ML-r2SCAN predicts that a Ga3Ru electrode on a-Al2O3 (remark: a learned potential made the glass) has a unrelaxed work of separation of 0.8 J/m².
ML-r2SCAN gives a crystalline YZrN2 electrode on a-Al2O3, with 7 O/nm² at the interface (remark: a learned potential made the glass) a unrelaxed work of separation of 3.4 J/m².
ML-r2SCAN predicts that crystalline Zr3Nb on amorphous HfSiO4 with 4.5 O/nm² between them (remark: a learned potential made the glass) has a unrelaxed work of separation of 2.2 J/m².
ML-r2SCAN gives a largely disordered BeHf electrode on a-HfO2, with 2 O/nm² at the interface (remark: a learned potential made the glass) a unrelaxed work of separation of 4.0 J/m².
ML-r2SCAN predicts that a MoN electrode on a-HfSiO4 (remark: a learned potential made the glass) has a unrelaxed work of separation of 1.4 J/m².
ML-r2SCAN gives a Ca3Y electrode on a-HfO2, with 7 O/nm² at the interface (remark: a learned potential made the glass) a unrelaxed work of separation of 3.2 J/m².
ML-r2SCAN predicts that crystalline Pt3Ru on amorphous HfO2 (remark: a learned potential made the glass) has a unrelaxed work of separation of 1.5 J/m².
ML-r2SCAN predicts that a largely disordered La3Au electrode on a-HfO2 (remark: a learned potential made the glass) has a unrelaxed work of separation of 3.6 J/m².
ML-r2SCAN gives a BiOs electrode on a-Al2O3 (remark: a learned potential made the glass) a unrelaxed work of separation of 0.1 J/m².
ML-r2SCAN gives crystalline Nb3In on amorphous HfO2 (remark: a learned potential made the glass) a unrelaxed work of separation of 2.4 J/m².
ML-r2SCAN gives a crystalline In3Tc electrode on a-Al2O3, with 2 O/nm² at the interface (remark: a learned potential made the glass) a unrelaxed work of separation of 1.3 J/m².
ML-r2SCAN predicts that a GaZr electrode on a-SiO2 (remark: a learned potential made the glass) has a unrelaxed work of separation of 1.1 J/m².
ML-r2SCAN gives a crystalline Zn3MoN4 electrode on a-Al2O3, with 4.5 O/nm² at the interface (remark: a learned potential made the glass) a unrelaxed work of separation of 2.8 J/m².
ML-r2SCAN gives a Re3Ta electrode on a-HfSiO4, with 7 O/nm² at the interface (remark: a learned potential made the glass) a unrelaxed work of separation of 1.5 J/m².
ML-r2SCAN gives a largely disordered AlCd electrode on a-Al2O3, with 7 O/nm² at the interface (remark: a learned potential made the glass) a unrelaxed work of separation of 3.5 J/m².
ML-r2SCAN predicts that crystalline Ag3Hf on amorphous Al2O3 (remark: a learned potential made the glass) has a unrelaxed work of separation of 2.0 J/m².
ML-r2SCAN predicts that a crystalline Ta3W electrode on a-HfO2, with 2 O/nm² at the interface (remark: a learned potential made the glass) has a unrelaxed work of separation of 3.4 J/m².
ML-r2SCAN predicts that a Lu3Fe electrode on a-Al2O3 (remark: a learned potential made the glass) has a unrelaxed work of separation of 3.6 J/m².
ML-r2SCAN predicts that largely disordered Sn3Mn on amorphous HfSiO4 with 4.5 O/nm² between them (remark: a learned potential made the glass) has a unrelaxed work of separation of 1.3 J/m².
ML-r2SCAN predicts that a Ru3Pd electrode on a-HfO2, with 2 O/nm² at the interface (remark: a learned potential made the glass) has a unrelaxed work of separation of 2.0 J/m².
ML-r2SCAN gives a Mn3Re electrode on a-ZrO2 (remark: a learned potential made the glass) a unrelaxed work of separation of 2.9 J/m².
ML-r2SCAN gives Ta3Pd on amorphous SiO2 (remark: a learned potential made the glass) a unrelaxed work of separation of 1.7 J/m².
ML-r2SCAN predicts that largely disordered MgRu on amorphous ZrO2 with 7 O/nm² between them (remark: a learned potential made the glass) has a unrelaxed work of separation of 4.2 J/m².
ML-r2SCAN gives Mn3Hf on amorphous ZrO2 (remark: a learned potential made the glass) a unrelaxed work of separation of 3.7 J/m².